Surrogate-model predictions

Compound & Functional & Remark & Ideal work of separation (W$_{sep}$) [J/m2] \\
\hline
t-ZrO$_{2}$(100)/Rh$_{2}$O$_{3}$(010) & ML-predicted r2SCAN+rVV10 & - & 1.56 \\
Co$_{2}$Si(001)/SnNb$_{2}$O$_{6}$(100) & ML-predicted r2SCAN+rVV10 & this method failed a lab check: work of separation & 1 \\